| Formula | Functional | Remark | W_sep [J/m2] |
|---|---|---|---|
| Ca₂PI(10-14) [R-3m] on a K₂PtCl₄(111) [P4/mmm] substrate | ML-r2SCAN+rVV10 | this method failed a lab check | 0.5 |
| Ge₂ON₂(100) [Cmc2₁] on a NbC(100) [Fm-3m] substrate | ML-r2SCAN+rVV10 | this method failed a lab check | 2.3 |
| MgI₂(01-11) [P-3m1] on a NaI(110) [Fm-3m] substrate | ML-r2SCAN+rVV10 | this method failed a lab check | 0.3 |
| SiSe₂(010) [Ibam] on a K₂PtS₂(011) [Immm] substrate | ML-r2SCAN+rVV10 | this method failed a lab check | 0.2 |